Estimates, from a fitted model

# ML-estimated band gap E_g [eV]; ML-estimated bulk modulus [GPa]; ML-estimated thermal conductivity λ [W/(m K)]; ML-estimated coefficient of thermal expansion [10⁻⁶/K]
Ni2Pb0.89Sr0.11O2 | 1.4, 84, 10, 14.3
Ag3TiLiTe4 | 1.4, 27.3, 0.76, 14.3
Hg2As3Cl | 1.4, 37.3, 0.9, 19.5
Zn3SiO [Imma] | 1.3, 84, 7.3, 14.6
Ca2Mg0.95Li0.05P2 | 2.2, 53, 2.8, 13.4
trigonal Ti4MgLa4Se15 [P-3c1] | 0.59, 65, 0.63, 15.3
TaZnO3 | 3.0, 126, 2.3, 6.4
Hg4MnSe5 | 0.74, 48.9, 0.8, 6.7
Ba3SnBi2Te8 | 0.36, 31.0, 0.42, 17.8
TiNd4S4O4 | 1.2, 96, 1.5, 11.5
WTaLiO6 | 3.7, 135, 3.7, 9.3
Na3IrO4 [P2/c] | 0.38, 65, 3.5, 22.0
Sn2K7SbSe9 | 2.0, 16.6, 0.54, 31.0
ScAuO3 | 2.5, 155, 6.5, 8.0
Cr0.2Ga0.8Sb2Se | 0.54, 42.3, 1.5, 11.5
BaCu2Sn0.87Ge0.13Se4 | 1.6, 43.8, 0.75, 12.4